Surrogate-model predictions

Within ML-estimated HSE06, carbon replacing a titanium atom paired with silicon at an oxygen site in rutile TiO2 (remark: shallow levels aren't counted) is found to have an energy of the 0/-1 transition below the conduction band bottom of 0.41 eV.
A nearest-neighbor pair of an extra, interstitial Fe atom and La on the Mg site in rock-salt MgO was studied in ML-estimated HSE06 (remark: shallow levels aren't counted), where its +1/0 level below the conduction band minimum equals 0.18 eV.
Within ML-estimated HSE06, Br in place of one O atom paired with a K atom occupying a Sr site in tetragonal SrTiO3 (remark: shallow levels aren't counted) is found to have a +3/+2 level below the conduction band minimum of 2.95 eV.
Within estimated HSE06, substitutional copper on the zirconium sublattice paired with tantalum replacing a zirconium atom in monoclinic ZrO2 (remark: shallow levels aren't counted) is found to have a -2/-3 level below the conduction band minimum of 0.05 eV.
Cl on O's site next to K on Zn's site in wurtzite ZnO (P63mc) was studied in surrogate HSE06 (remark: shallow levels aren't counted), where its +1/0 transition level relative to the CBM (downward) equals 2.53 eV.
Within ML-HSE06, the Si_O-N_i complex in rutile SnO2 (P42/mnm) (remark: shallow levels aren't counted) is found to have a +3/+1 level below the conduction band minimum of 0.87 eV.
P substituting for Hf next to Ti occupying one Hf site in monoclinic HfO2 (P21/c) was studied in ML-predicted HSE06 (remark: shallow levels aren't counted), where its E_C − ε(+1/0) equals 2.11 eV.
Within surrogate HSE06, the V_N defect and the O interstitial on neighbouring sites in Si2N2O (Cmc21) (remark: shallow levels aren't counted) is found to have an energy of the -2/-3 transition below the conduction band bottom of 0.92 eV.
Within ML-HSE06, F on Si's site next to Sc on Si's site in 4H-SiC (P63mc) (remark: shallow levels aren't counted) is found to have a transition level below conduction band (-1/-2) of 0.58 eV.
The Nb_In-Sb_Ga pair in InGaZnO4 (P2/m) (an ordered alloy) was studied in surrogate HSE06 (remark: shallow levels aren't counted), where its +4/+3 thermodynamic level below the CBM equals 0.17 eV.
The 1NN complex of the Al_Si substitutional defect with Ca substituting for Si in alpha-quartz SiO2 (P3221) was studied in ML-HSE06 (remark: shallow levels aren't counted), where its distance of the 0/-1 level below the conduction band equals 5.52 eV.
Within ML-predicted HSE06, a complex of a Cl atom occupying an O site and a Si_Be substitution in wurtzite BeO (remark: shallow levels aren't counted) is found to have a transition level below conduction band (-1/-3) of 0.99 eV.